the Ti2N(101) (anti-rutile type)/Pt3Sn(111) interface was studied in ML-r2SCAN+rVV10 (remark: this method failed a lab check), where its interfacial cleavage energy equals 3.62 J/m^2. the LiYF4(101) (scheelite type)/Sb(0001) interface was studied in ML-r2SCAN+rVV10 (remark: this method failed a lab check), where its interfacial cleavage energy equals 0.19 J/m^2. the TiSi2(111) (C49 structure)/TiN(001) interface was studied in ML-r2SCAN+rVV10 (remark: this method failed a lab check), where its interfacial cleavage energy equals 1.47 J/m^2. Within ML-r2SCAN+rVV10, the Ga2O3(010) (β-gallia structure)/Ba(110) interface (remark: this method failed a lab check) is found to have an interfacial cleavage energy of 2.22 J/m^2. Within ML-r2SCAN+rVV10, the WSi2(101) (molybdenum disilicide type)/Mo(110) interface (remark: this method failed a lab check) is found to have an interfacial cleavage energy of 4.53 J/m^2. Within ML-r2SCAN+rVV10, CoAl(110) on NaTaO3(001) (orthorhombic perovskite structure) (remark: this method failed a lab check) is found to have an interfacial cleavage energy of 1.19 J/m^2. Within ML-r2SCAN+rVV10, the ZrC(110) (rock salt type)/Fe(110) interface (remark: this method failed a lab check) is found to have an interfacial cleavage energy of 4.39 J/m^2. the Nb-terminated NbB2(0001) (aluminium diboride type)/K(110) interface was studied in ML-r2SCAN+rVV10 (remark: this method failed a lab check), where its interfacial cleavage energy equals 1.15 J/m^2. Within ML-r2SCAN+rVV10, Al(111) on YB2(10−11) (aluminium diboride structure) (remark: this method failed a lab check) is found to have an interfacial cleavage energy of 2.23 J/m^2. Cu(111) on Bi2O3(−101) (bismite structure) was studied in ML-r2SCAN+rVV10 (remark: this method failed a lab check), where its interfacial cleavage energy equals 0.80 J/m^2. Ba(110) on Ta-ended TaB2(0001) (aluminium diboride structure) was studied in ML-r2SCAN+rVV10 (remark: this method failed a lab check), where its interfacial cleavage energy equals 2.04 J/m^2. Ba(110) on MgSiN2(010) (β-NaFeO2 structure) was studied in ML-r2SCAN+rVV10 (remark: this method failed a lab check), where its interfacial cleavage energy equals 1.34 J/m^2. the Al2O3(11−20) (corundum structure)/NiAl(110) interface was studied in ML-r2SCAN+rVV10 (remark: this method failed a lab check), where its interfacial cleavage energy equals 1.27 J/m^2. Within ML-r2SCAN+rVV10, Fe(110) on TiN(001) (rock salt structure) (remark: this method failed a lab check) is found to have an interfacial cleavage energy of 2.73 J/m^2. the LaAlO3(10−10) (rhombohedral perovskite type)/Fe(110) interface was studied in ML-r2SCAN+rVV10 (remark: this method failed a lab check), where its interfacial cleavage energy equals 1.45 J/m^2. Within ML-r2SCAN+rVV10, the Ta-terminated Ta2N(10−11) (ε-Fe2N type)/Ru(0001) interface (remark: this method failed a lab check) is found to have an interfacial cleavage energy of 5.32 J/m^2. Within ML-r2SCAN+rVV10, the BaO-terminated BaZrO3(001) (cubic perovskite type)/Bi(0001) interface (remark: this method failed a lab check) is found to have an interfacial cleavage energy of 0.32 J/m^2. the O-terminated PdCoO2(0001) (delafossite type)/AgMg(110) interface was studied in ML-r2SCAN+rVV10 (remark: this method failed a lab check), where its interfacial cleavage energy equals 3.22 J/m^2. Within ML-r2SCAN+rVV10, the HfGeO4(001) (scheelite type)/Cu(001) interface (remark: this method failed a lab check) is found to have an interfacial cleavage energy of 0.97 J/m^2. the IrO2(100) (rutile type)/CuAu(101) interface was studied in ML-r2SCAN+rVV10 (remark: this method failed a lab check), where its interfacial cleavage energy equals 2.07 J/m^2. the TaSi2(0001) (C40 type)/Ir(111) interface was studied in ML-r2SCAN+rVV10 (remark: this method failed a lab check), where its interfacial cleavage energy equals 5.61 J/m^2. the C(0001) (graphite structure)/Cu3Au(111) interface was studied in ML-r2SCAN+rVV10 (remark: this method failed a lab check), where its interfacial cleavage energy equals 0.45 J/m^2. Within ML-r2SCAN+rVV10, the HfSiO4(100) (zircon type)/Cu(111) interface (remark: this method failed a lab check) is found to have an interfacial cleavage energy of 0.83 J/m^2. the LiGaO2(100) (β-NaFeO2 type)/Pt(001) interface was studied in ML-r2SCAN+rVV10 (remark: this method failed a lab check), where its interfacial cleavage energy equals 2.01 J/m^2. the WSi2(110) (molybdenum disilicide type)/Au(001) interface was studied in ML-r2SCAN+rVV10 (remark: this method failed a lab check), where its interfacial cleavage energy equals 2.69 J/m^2. the AlF3(01−12) (rhombohedral trifluoride type)/La(001) interface was studied in ML-r2SCAN+rVV10 (remark: this method failed a lab check), where its interfacial cleavage energy equals 1.12 J/m^2. the Na2O(111) (antifluorite type)/K(110) interface was studied in ML-r2SCAN+rVV10 (remark: this method failed a lab check), where its interfacial cleavage energy equals 0.19 J/m^2. Within ML-r2SCAN+rVV10, the B-terminated TiB2(0001) (aluminium diboride type)/Co(0001) interface (remark: this method failed a lab check) is found to have an interfacial cleavage energy of 5.01 J/m^2. Within ML-r2SCAN+rVV10, the NiSi2(111) (fluorite type)/Fe(110) interface (remark: this method failed a lab check) is found to have an interfacial cleavage energy of 3.59 J/m^2. Within ML-r2SCAN+rVV10, the BaWO4(101) (scheelite type)/Ta(110) interface (remark: this method failed a lab check) is found to have an interfacial cleavage energy of 0.88 J/m^2. Within ML-r2SCAN+rVV10, the LiAlO2(100) (γ-LiAlO2 type)/CuZn(110) interface (remark: this method failed a lab check) is found to have an interfacial cleavage energy of 0.45 J/m^2. the N-terminated TaN(0001) (tungsten carbide structure)/Pt(001) interface was studied in ML-r2SCAN+rVV10 (remark: this method failed a lab check), where its interfacial cleavage energy equals 3.11 J/m^2.